C8H16O4 [I4, tetragonal]; ML-r2SCAN and HSE06; C33 23 GPa
Nb2MoSe6 [C2/m]; ML-r2SCAN+rVV10; C33 112 GPa